ML estimates for possibly hypothetical materials (not simulated directly):

Compound & Symmetry & System & Method & Remark & Result \\
\hline
MgIr & Pmmn, no. 59 & (100) surface & ML-RPBE & - & adsorption energy of H by RPBE -0.75 eV \\
Sr$_2$Al$_3$Ge & Pmm2, no. 25 & - & ML-r2SCAN meta-GGA & - & estimated band gap 0.00 eV \\
ordered Al$_{4.375}$Ga$_{0.625}$Sb$_{0.375}$As$_{2.625}$P & C2, no. 5 & (10$\bar{1}$) surface & ML-r2SCAN meta-GGA & - & surface energy 0.90 J/m² \\
Tl(0001)/1L MoSSe (Se side down) contact & - & - & ML-r²SCAN+rVV10 & - & unrelaxed work of separation 0.46 J/m² \\
amorphous Hf60Si31Co9 oxide & - & - & ML-r2SCAN meta-GGA & a learned potential made the glass & static dielectric constant 12.4 \\
a-Te$_{0.84}$Ge$_{0.1}$Sb$_{0.06}$ & - & - & an ML model of a learned potential & - & density 5.69 g/cm³ \\
BaCa$_2$MgAg$_4$ & P$\bar{1}$, no. 2 & - & ML-r2SCAN meta-GGA & - & shear modulus 13.2 GPa \\
Tl$_2$Pb(SeO$_4$)$_2$ & R$\bar{3}$m, no. 166 & (11$\bar{2}$0) surface, from the bulk band edges & ML-HSE06 hybrid DFT & - & ionization energy 7.78 eV \\
Ba$_2$Sr$_{14}$Mn$_7$NiRh$_{16}$ & Immm, no. 71 & - & ML-r2SCAN meta-GGA & - & shear modulus 23.8 GPa \\
In$_3$H$_{22}$C$_{13}$Br$_4$N$_{15}$ & C2, no. 5 & - & ML-HSE06 hybrid DFT & - & electronic permittivity 2.73 \\
solid solution of zinc in aluminum at a temperature of 750 K & - & - & ML-r2SCAN meta-GGA & - & free energy of segregation to grain boundaries -0.16 eV \\
Sr & P6/mmm, no. 191 & dilute K solute & ML-r2SCAN meta-GGA & - & heat of solution from its element 0.22 eV \\
amorphous Ge18P18Se33Te31 & - & - & ML-r²SCAN+rVV10 & a learned potential made the glass & density 4.52 g/cm³ \\
IrO$_2$(100) contact to SrAgP(10$\bar{1}$2) & - & - & ML-r²SCAN+rVV10 with HSE06 band edges & this method failed a lab check & electron barrier 0.92 eV \\
Eu2SiN3 & Cmce & - & ML-r2SCAN meta-GGA & - & bulk modulus 128 GPa \\
W$_4$V & I4/m, no. 87 & - & ML-r2SCAN meta-GGA & - & shear modulus 131 GPa \\